Neural-network predictions for materials that may not exist

crystal  space group  theory  R at λ = 550 nm [%]
hexagonal PrFrSn  No. 194  ML-DFT (r2SCAN)  40.5
tetragonal HfAu2Ge2  No. 139  ML-DFT (r2SCAN)  57.1
Ca2LaMg9  P4/mmm  ML-DFT (r2SCAN)  69.2
rhombohedral Ti5Sn2C3  No. 166  ML-DFT (r2SCAN)  49.1
monoclinic BaIr2P2  No. 15  ML-DFT (r2SCAN)  42.6
monoclinic Y4Zn3Ga3Ni2  No. 8  ML-DFT (r2SCAN)  52.9
cubic U3Pt20Si6  No. 225  ML-DFT (r2SCAN)  51.9
monoclinic SrAu2Fe2  No. 11  ML-DFT (r2SCAN)  55.3
orthorhombic Ba5Sr6Ca4Al5  No. 69  ML-r2SCAN+rVV10  53.3
hexagonal LaRh3Cu2  No. 191  ML-DFT (r2SCAN)  63.2
monoclinic Ca2NiAg  No. 12  ML-DFT (r2SCAN)  58.2
trigonal Ba4Hf3  No. 156  ML-DFT (r2SCAN)  51.1
YCu5Se4  Immm  ML-DFT (r2SCAN)  33.2
hexagonal As2Se  No. 194  ML-DFT (r2SCAN)  58.1
Ta2Co3N  Imma  ML-DFT (r2SCAN)  52.4
cubic Mg6Ti3Si9Sn2  No. 221  ML-DFT (r2SCAN)  58.1